About these data: all values are estimated by a machine-learned model of the named method and are neither calculated nor measured. Some random noise has been added.

System: Mo(110) deposited over an amount of Zr equivalent to 0.18 ML on zircon-type ScPO4(100) (remark: not checked against measurements); functional: ML-predicted r2SCAN; separation energy per unit area (after relaxation, impurity kept on the side that minimizes the energy): 0.7 J/m².
With ML-predicted r2SCAN, the impurity-modified work of separation for Bi(0001) on MnP-type PtSi(111) with 6.0 atoms of O per square nanometre trapped beneath the film (remark: not checked against measurements) is about 0.2 J/m².
ML-predicted r2SCAN+rVV10 predicts the relaxed separation work for the Pt3Sn(111)/rutile-type MgF2(101) junction incorporating 5.9 atoms/nm² of F (remark: this method failed a lab check: a work of adhesion's change between two substrates) to be 1.22 J/m².
The work of separation after relaxation that ML-predicted r2SCAN+rVV10 assigns to the Al(111)/Ti-ended aluminium diboride-type TiB2(0001) interface with Cr at a coverage of 1/3 ML (remark: this method has passed no lab check, and failed one on pairs that react) is 4.3 J/m2.
Estimated film-substrate work of separation (including relaxation, with the impurity remaining on the surface where it is more stable) for Sn(100)/Ti-ended Ti3SiC2(0001) (312 MAX structure) with 0.60 ML of F between film and substrate (remark: not checked against measurements) (ML-predicted r2SCAN): about 1.2 J/m2.
For the impurity-modified work of separation of Cu3Au(111) bonded to ZrO2(101) (tetragonal zirconia structure) with 4.4e14 atoms/cm² of Cl in between (remark: not checked against measurements), ML-predicted r2SCAN yields 0.1 J/m2.
Modelling Sb(0001) on cubic perovskite-type KMgF3(110) with an amount of B equivalent to 0.88 ML trapped beneath the film (remark: not checked against measurements) with ML-predicted r2SCAN, one finds that the relaxed work of separation is 0.10 J/m2.
In the case of Ta(110) deposited over C at 10.3 atoms per nm² on Sc2O3(110) (bixbyite structure) (remark: not checked against measurements), the work of separation (relaxed separated slabs minus the joined interface, per unit area, with the impurity on its preferred side) from ML-predicted r2SCAN is about 0.77 J/m2.
Based on ML-predicted r2SCAN+rVV10, the work of separation (relaxed, with the impurity staying on whichever surface gives the lower energy) for the Au(111)-on-polar orthorhombic hafnia-type ZrO2(110) interface carrying O at a coverage of 0.90 ML (remark: this method failed a lab check: a work of adhesion's change between two substrates) is estimated at about 0.9 J/m².
System: the Cu(111)/Sc-ended aluminium diboride-type ScB2(0001) interface after the addition of O at 1/4 monolayer coverage (remark: not checked against measurements); functional: ML-predicted r2SCAN; work of separation after relaxation: 1.65 J/m².
